Surrogate-model predictions

Q: What does ML-predicted r2SCAN+rVV10 give for cubic BaSnO3(110) on a tetragonal AgAlS2(101) substrate?
A: The work of separation is 1.04 J/m².

Q: What does ML-predicted r2SCAN+rVV10 give for Au(111) on Sn-ended Ti2SnC(0001) (211 MAX structure) (remark: this method has passed no lab check, and failed one on pairs that react)?
A: The work of separation is 1.74 J/m².

Q: What does ML-predicted r2SCAN+rVV10 give for orthorhombic Ru5Si3(010) on a cubic LaCd(100) substrate?
A: The work of separation is 3.91 J/m².

Task: estimate the ML-predicted r2SCAN+rVV10 result for cubic Fe4N(100) on a cubic Mo(111) substrate.
Answer: work of separation 5.04 J/m²

Q: What does ML-predicted r2SCAN+rVV10 give for trigonal Zr5Te6(11-20) on a cubic Nb(110) substrate?
A: The work of separation is 2.66 J/m².

Task: estimate the ML-predicted r2SCAN+rVV10 result for P42/mnm TaO2(110) on Fd-3m HfMo2(110).
Answer: work of separation 3.18 J/m²

Task: estimate the ML-predicted r2SCAN+rVV10 result for rhombohedral B6P(10-11) on a rhombohedral Bi2Se3(0001) substrate.
Answer: work of separation 1.04 J/m²

Q: What does ML-predicted r2SCAN+rVV10 give for cubic V3Sb(110) on an orthorhombic AuSn4(110) substrate?
A: The work of separation is 3.58 J/m².

Q: What does ML-predicted r2SCAN+rVV10 give for Bi(0001) on TiAl-ended Ti3AlN(001) (antiperovskite structure) (remark: this method has passed no lab check, and failed one on pairs that react)?
A: The work of separation is 1.13 J/m².

Q: What does ML-predicted r2SCAN+rVV10 give for cubic LaPb3(110) on a rhombohedral GaF3(01-12) substrate (remark: this method failed a lab check: work of separation)?
A: The work of separation is 1.16 J/m².

Q: What does ML-predicted r2SCAN+rVV10 give for orthorhombic W2C(010) on an orthorhombic CuSe2(001) substrate?
A: The work of separation is 3.13 J/m².

Q: What does ML-predicted r2SCAN+rVV10 give for cubic Cr(110) on a cubic TbAs(100) substrate?
A: The work of separation is 2.5 J/m².

Task: estimate the ML-predicted r2SCAN+rVV10 result for cubic Nb3Sn(110) on a TiSi2(021) [Cmcm] substrate.
Answer: work of separation 4.36 J/m²

Task: estimate the ML-predicted r2SCAN+rVV10 result for Im-3m Cr(110) on P6/mmm TaB2(10-12).
Answer: work of separation 4.65 J/m²

Task: estimate the ML-predicted r2SCAN+rVV10 result for hexagonal WC(10-10) on a tetragonal PbClF(001) substrate (remark: this method failed a lab check: work of separation).
Answer: work of separation 0.31 J/m²

Task: estimate the ML-predicted r2SCAN+rVV10 result for orthorhombic Zr3AlN(010) on a cubic LaNi2(111) substrate.
Answer: work of separation 3 J/m²

Q: What does ML-predicted r2SCAN+rVV10 give for hexagonal V2AlC(0001) on an orthorhombic ZrPtGe(100) substrate?
A: The work of separation is 4.04 J/m².

Task: estimate the ML-predicted r2SCAN+rVV10 result for cubic LaPb3(100) on a cubic CuCl(110) substrate (remark: this method failed a lab check: work of separation).
Answer: work of separation 0.88 J/m²

Q: What does ML-predicted r2SCAN+rVV10 give for the interface between Cu(111) and HfC(110) (rock salt structure) (remark: this method has passed no lab check, and failed one on pairs that react)?
A: The work of separation is 3.62 J/m².

Task: estimate the ML-predicted r2SCAN+rVV10 result for cubic HoS(100) on a tetragonal LaCuOS(001) substrate (remark: this method failed a lab check: work of separation).
Answer: work of separation 1.9 J/m²

Q: What does ML-predicted r2SCAN+rVV10 give for the interface between In(101) and PdSi(011) (MnP structure) (remark: this method has passed no lab check, and failed one on pairs that react)?
A: The work of separation is 1.64 J/m².

Task: estimate the ML-predicted r2SCAN+rVV10 result for hexagonal NiAs(10-11) on a cubic LaMg(110) substrate.
Answer: work of separation 2.68 J/m²

Q: What does ML-predicted r2SCAN+rVV10 give for Bi(0001) on TaC(001) (rock salt structure) (remark: this method has passed no lab check, and failed one on pairs that react)?
A: The work of separation is 0.77 J/m².

Task: estimate the ML-predicted r2SCAN+rVV10 result for the interface between Au(001) and MgAl2O4(001) (spinel structure) (remark: this method failed a lab check: a work of adhesion's change between two substrates).
Answer: work of separation 0.73 J/m²